{"formula": "C34H28S2", "sg": "P-1", "xc": "ML-r²SCAN", "optical dielectric constant": 3.3}
{"formula": "Sr5Zr3Ti2O15", "sg": "P-3m1", "xc": "ML-HSE06", "optical dielectric constant": 4.4}
{"formula": "Ca2GaTaO6", "sg": "I4/m", "xc": "ML-r2SCAN+U and HSE06", "optical dielectric constant": 4.0}
{"formula": "AlLuSm3B3O12", "sg": "Pna21", "xc": "ML-r²SCAN", "optical dielectric constant": 3.6}
{"formula": "In4Al6Si5O25", "sg": "P2", "xc": "ML-HSE06, on the structure from r2SCAN", "high-frequency dielectric constant (HSE06)": 3.0}
{"formula": "sodium disulphide", "sg": "P-62m", "xc": "ML-HSE06", "optical dielectric constant": 3.4}
{"formula": "RbAsO3", "sg": "I4/mmm", "xc": "ML-r²SCAN", "electronic contribution to the dielectric constant from r2SCAN": 2.6}
{"formula": "dilanthanum trisulfide", "sg": "R3m", "xc": "ML-HSE06", "optical dielectric constant": 6.3}
{"formula": "silver rubidium cobalt selenide (AgRb2CoSe4)", "sg": "Pma2", "xc": "ML-r²SCAN", "electronic contribution to the dielectric constant from r2SCAN": 7.2}
{"formula": "chromic fluoride", "sg": "Pm-3m", "xc": "ML-HSE06", "optical dielectric constant": 2.4}
{"formula": "BaSiSbP", "sg": "I-42d", "xc": "ML-r²SCAN", "electronic contribution to the dielectric constant from r2SCAN": 11}
{"formula": "mercury cadmium selenide (HgCd2Se3)", "sg": "Fdd2", "xc": "ML-r²SCAN", "electronic contribution to the dielectric constant from r2SCAN": 8}
{"formula": "lanthanum yttrium magnesium oxide (LaYMgO4)", "sg": "P4122", "xc": "ML-HSE06", "optical dielectric constant": 3.5}
{"formula": "BaCaZn2F8", "sg": "P63/m", "xc": "ML-r²SCAN", "optical dielectric constant": 2.3}
{"formula": "Ag2In2SeS3", "sg": "C2", "xc": "ML-r²SCAN", "electronic contribution to the dielectric constant from r2SCAN": 7.0}
{"formula": "iron titanium tantalum oxide (FeTi2TaO8)", "sg": "Amm2", "xc": "ML-PBEsol+U, on the structure from r2SCAN+U", "optical dielectric constant": 7.2}